Calculated results with some random noise added

Task: estimate the approximate HSE result for the Mg_B-Be_B associate in zincblende BN.
Answer: association energy (positive if bound) for neutral pair from neutral constituents 0.6 eV

Q: What does approximate HSE give for the Ti_Ga-S_O associate in β-Ga₂O₃?
A: The association energy (positive if bound) for S_O[2+] + Ti_Ga[1+] -> (S_O–Ti_Ga)[3+] is -0.83 eV.

Q: What does approximate HSE give for B on Si's site next to Hf on Si's site in α-quartz SiO2 (space group P3221) (remark: the host may rearrange around B_Si–Hf_Si(+1))?
A: The association energy (positive if bound) for B_Si[1+] + Hf_Si[0] -> (B_Si–Hf_Si)[1+] is 0.4 eV.

Task: estimate the approximate HSE result for the V_Mo-V_Mo associate in molybdenite (MoS₂) (space group P6₃/mmc) (remark: v_Mo–v_Mo can rearrange into a lower defect).
Answer: association energy (positive if bound) for V_Mo[1-] + V_Mo[1-] -> (V_Mo–V_Mo)[2-] 1.97 eV

Q: What does approximate HSE give for Nb on Hf's site next to interstitial N in monoclinic HfO2 (space group P21/c) (remark: Nb_Hf–N_i(-3) can rearrange into a lower defect; Nb_Hf–N_i can rearrange into a lower defect; N_i(-3) can rearrange into a lower defect; the host may rearrange around N_i(-3); N_i can rearrange into a lower defect)?
A: The association energy (positive if bound) for Nb_Hf[0] + Nᵢ[3-] -> (Nb_Hf–Nᵢ)[3-] is 0.72 eV.

Q: What does approximate HSE give for the V_Cd-V_Cd associate in CdTe (remark: v_Cd–v_Cd(0) can rearrange into a lower defect; the host may rearrange around v_Cd–v_Cd(0); v_Cd–v_Cd can rearrange into a lower defect)?
A: The association energy (positive if bound) for neutral pair from neutral constituents is 0.91 eV.

Task: estimate the approximate HSE result for the Sn_Ga-F_N associate in GaN.
Answer: association energy (positive if bound) for F_N[2+] + Sn_Ga[1+] -> (F_N–Sn_Ga)[3+] -0.98 eV

Task: estimate the approximate HSE result for F on O's site next to Sc on Zr's site in monoclinic ZrO2 (space group P21/c).
Answer: association energy (positive if bound) for EF at the CBM 0.26 eV

Q: What does approximate HSE give for the Hᵢ-N_O associate in rutile SnO₂?
A: The association energy (positive if bound) for N_O[1-] + Hᵢ[1+] -> (N_O–Hᵢ)[0] is 1.71 eV.

Q: What does approximate HSE give for the V_Si-Cl_C associate in 4H-SiC (space group P6₃mc) (remark: v_Si can rearrange into a lower defect)?
A: The association energy (positive if bound) for Cl_C[2+] + V_Si[1-] -> (Cl_C–V_Si)[1+] is 6.13 eV.

Task: estimate the approximate HSE result for the Ga_Ge-B_Ge associate in Ge.
Answer: association energy (positive if bound) for B_Ge[1-] + Ga_Ge[1-] -> (B_Ge–Ga_Ge)[2-] -0.07 eV

Task: estimate the approximate HSE result for the Oᵢ-B_Si associate in beta-Si₃N₄ (remark: the host may rearrange around B_Si–O_i(-3); B_Si–O_i can rearrange into a lower defect; the host may rearrange around O_i(-2)).
Answer: association energy (positive if bound) for B_Si[1-] + Oᵢ[2-] -> (B_Si–Oᵢ)[3-] -0.61 eV

Q: What does approximate HSE give for the B_Si-Au_Si associate in Si?
A: The association energy (positive if bound) for Au_Si[1-] + B_Si[1-] -> (Au_Si–B_Si)[2-] is -0.65 eV.

Task: estimate the approximate HSE result for the Ge_Al-F_O associate in α-Al₂O₃ (space group R3̄c).
Answer: association energy (positive if bound) for neutral pair from neutral constituents 4.41 eV

Task: estimate the approximate HSE result for the Zn_In-Sn_In associate in InP.
Answer: association energy (positive if bound) for EF at the CBM 0.32 eV

Task: estimate the approximate HSE result for the Hᵢ-V_Sr associate in tetragonal SrTiO₃ (remark: sensitive to the host's soft mode; the perfect host can distort, which the reference lacks; the host may rearrange around v_Sr–H_i(+1); the host may rearrange around v_Sr(0)).
Answer: association energy (positive if bound) for V_Sr[0] + Hᵢ[1+] -> (V_Sr–Hᵢ)[1+] 0.51 eV

Task: estimate the approximate HSE result for the Oᵢ-Si_Y associate in cubic Y₂O₃ (space group Ia3̄) (remark: the host may rearrange around Si_Y–O_i(+3)).
Answer: association energy (positive if bound) for Si_Y[2+] + Oᵢ[1+] -> (Si_Y–Oᵢ)[3+] 0.62 eV

Q: What does approximate HSE give for the Sn_C-Sn_C associate in C (space group Fd3̄m) (remark: Sn_C–Sn_C(+1) may not be converged)?
A: The association energy (positive if bound) for Sn_C[0] + Sn_C[0] + h⁺ -> (Sn_C–Sn_C)[1+] is -2.27 eV.

Task: estimate the approximate HSE result for the Hᵢ-La_Zr associate in ordered Hf₀.₅Zr₀.₅O₂ (space group Pc) (alloy in an ordered configuration) (remark: the host may rearrange around La_Zr–H_i(+2); the host may rearrange around La_Zr(+1)).
Answer: association energy (positive if bound) for La_Zr[1+] + Hᵢ[1+] -> (La_Zr–Hᵢ)[2+] 0.1 eV

Q: What does approximate HSE give for a vacancy of S next to a vacancy of S in zinc-blende ZnS (space group F-43m)?
A: The association energy (positive if bound) for neutral pair from neutral constituents is -0.24 eV.

Q: What does approximate HSE give for the V_N-Y_Al associate in AlN?
A: The association energy (positive if bound) for EF at the CBM is 1.84 eV.

Q: What does approximate HSE give for the V_F-V_Ca associate in fluorite CaF₂ (remark: the host may rearrange around v_Ca(0))?
A: The association energy (positive if bound) for neutral pair from neutral constituents is 6.93 eV.

Task: estimate the approximate HSE result for the Te_P-Si_Ga associate in GaP.
Answer: association energy (positive if bound) for Si_Ga[1+] + Te_P[1+] -> (Si_Ga–Te_P)[2+] -0.65 eV

Q: What does approximate HSE give for the Ga_Zn-Ga_Zn associate in InGaZnO₄ (space group P2/m) (alloy in an ordered configuration)?
A: The association energy (positive if bound) for Ga_Zn[1+] + Ga_Zn[1+] -> (Ga_Zn–Ga_Zn)[2+] is 0.12 eV.